Within ML-r²SCAN+rVV10, Si$_{0.55}$B$_{0.28}$Al$_{0.11}$Zr$_{0.06}$O$_{1.81}$ glass (remark: a learned potential made the glass) is found to have a formation energy per atom of -2.91 eV atom⁻¹.

amorphous Sr68Si20Al12 oxide was studied in ML-r²SCAN+rVV10 (remark: a learned potential made the glass), where its formation energy per atom equals -3.21 eV atom⁻¹.

amorphous Si79Ba13Ge8 oxide was studied in ML-r²SCAN+rVV10 (remark: a learned potential made the glass), where its formation energy per atom equals -2.93 eV atom⁻¹.

Se$_{0.42}$As$_{0.4}$Te$_{0.13}$Ge$_{0.05}$ glass was studied in ML-r²SCAN+rVV10 (remark: a learned potential made the glass), where its formation energy per atom equals -0.01 eV atom⁻¹.

Within ML-r2SCAN, non-crystalline Ni$_{0.64}$Al$_{0.29}$Zr$_{0.07}$ (remark: a learned potential made the glass) is found to have a formation energy per atom of -0.39 eV atom⁻¹.

Within ML-r²SCAN+rVV10, silicon strontium oxynitride glass (Sr/(Si+Sr) = 0.33, N/(N+O) = 0.27) (remark: a learned potential made the glass) is found to have a formation energy per atom of -2.59 eV atom⁻¹.

Within ML-r²SCAN+rVV10, Zr$_{0.48}$Zn$_{0.29}$Mg$_{0.23}$O$_{1.48}$ glass (remark: a learned potential made the glass) is found to have a formation energy per atom of -3.04 eV atom⁻¹.

non-crystalline Fe$_{0.84}$B$_{0.14}$Sc$_{0.02}$ was studied in ML-r2SCAN (remark: a learned potential made the glass), where its formation energy per atom equals 0.06 eV atom⁻¹.

amorphous C72Ca28 at 2.504 g/cm³ was studied in ML-r²SCAN+rVV10 (remark: a learned potential made the glass), where its formation energy per atom equals -0.01 eV atom⁻¹.

Within ML-r²SCAN+rVV10, amorphous Ti61B15Hf14Nb10 oxide (remark: a learned potential made the glass) is found to have a formation energy per atom of -3.20 eV atom⁻¹.

Si$_{0.36}$Te$_{0.36}$Ge$_{0.28}$ glass was studied in ML-r²SCAN+rVV10 (remark: a learned potential made the glass), where its formation energy per atom equals 0.11 eV atom⁻¹.

Within ML-r²SCAN+rVV10, amorphous In54Ta39Bi7 oxide (remark: a learned potential made the glass) is found to have a formation energy per atom of -2.39 eV atom⁻¹.

P$_{0.47}$Nb$_{0.39}$La$_{0.08}$Al$_{0.06}$O$_{2.36}$ glass was studied in ML-r²SCAN+rVV10 (remark: a learned potential made the glass), where its formation energy per atom equals -2.74 eV atom⁻¹.

non-crystalline Co$_{0.55}$Ta$_{0.2}$Fe$_{0.16}$B$_{0.09}$ was studied in ML-r2SCAN (remark: a learned potential made the glass), where its formation energy per atom equals 0.03 eV atom⁻¹.

Within ML-r²SCAN+rVV10, Ge$_{0.32}$Te$_{0.3}$S$_{0.26}$P$_{0.12}$ glass (remark: a learned potential made the glass) is found to have a formation energy per atom of -0.04 eV atom⁻¹.

Al$_{0.6}$B$_{0.24}$Si$_{0.16}$O$_{1.58}$ glass was studied in ML-r²SCAN+rVV10 (remark: a learned potential made the glass), where its formation energy per atom equals -2.99 eV atom⁻¹.

Within ML-r²SCAN+rVV10, As$_{0.73}$Te$_{0.27}$ glass (remark: a learned potential made the glass) is found to have a formation energy per atom of 0.13 eV atom⁻¹.

Y$_{0.44}$Ba$_{0.34}$Te$_{0.22}$O$_{1.44}$ glass was studied in ML-r²SCAN+rVV10 (remark: a learned potential made the glass), where its formation energy per atom equals -2.96 eV atom⁻¹.

amorphous Hf48La28Zr13Ni11 oxide was studied in ML-r²SCAN+rVV10 (remark: a learned potential made the glass), where its formation energy per atom equals -3.62 eV atom⁻¹.

Si$_{0.42}$Ge$_{0.29}$Se$_{0.29}$ glass was studied in ML-r²SCAN+rVV10 (remark: a learned potential made the glass), where its formation energy per atom equals -0.03 eV atom⁻¹.

Within ML-r2SCAN, B$_{0.45}$La$_{0.41}$Lu$_{0.14}$ glass (remark: a learned potential made the glass) is found to have a formation energy per atom of -0.24 eV atom⁻¹.

Within ML-r2SCAN, amorphous Ti73Ni27 (remark: a learned potential made the glass) is found to have a formation energy per atom of -0.13 eV atom⁻¹.

amorphous W37Co23Fe31Zr9 was studied in ML-r2SCAN (remark: a learned potential made the glass), where its formation energy per atom equals 0.26 eV atom⁻¹.

Within ML-r²SCAN+rVV10, Si$_{0.66}$Mn$_{0.18}$N$_{0.16}$ glass (density 2.745 g/cm³) (remark: a learned potential made the glass) is found to have a formation energy per atom of -0.17 eV atom⁻¹.

amorphous Si38Al30B24P8 oxide was studied in ML-r²SCAN+rVV10 (remark: a learned potential made the glass), where its formation energy per atom equals -2.86 eV atom⁻¹.

yttrium aluminum silicon oxynitride glass (Al/(Y+Al+Si) = 0.31, Si/(Y+Al+Si) = 0.15, N/(N+O) = 0.31) was studied in ML-r²SCAN+rVV10 (remark: a learned potential made the glass), where its formation energy per atom equals -2.90 eV atom⁻¹.

Y$_{0.39}$Zr$_{0.37}$La$_{0.24}$O$_{1.69}$ glass was studied in ML-r²SCAN+rVV10 (remark: a learned potential made the glass), where its formation energy per atom equals -3.76 eV atom⁻¹.

amorphous N76Ti24 oxide was studied in ML-r²SCAN+rVV10 (remark: a learned potential made the glass), where its formation energy per atom equals -1.58 eV atom⁻¹.

amorphous Hf62Ge38 oxynitride with 50% N was studied in ML-r²SCAN+rVV10 (remark: a learned potential made the glass), where its formation energy per atom equals -2.07 eV atom⁻¹.

amorphous Ta73Ge27 oxide was studied in ML-r²SCAN+rVV10 (remark: a learned potential made the glass), where its formation energy per atom equals -2.71 eV atom⁻¹.

titanium silicon oxynitride glass (Si/(Ti+Si) = 0.07, N/(N+O) = 0.23) was studied in ML-r²SCAN+rVV10 (remark: a learned potential made the glass), where its formation energy per atom equals -2.83 eV atom⁻¹.

Ta$_{0.57}$Bi$_{0.18}$Ga$_{0.14}$Ti$_{0.11}$O$_{2.12}$ glass was studied in ML-r²SCAN+rVV10 (remark: a learned potential made the glass), where its formation energy per atom equals -2.71 eV atom⁻¹.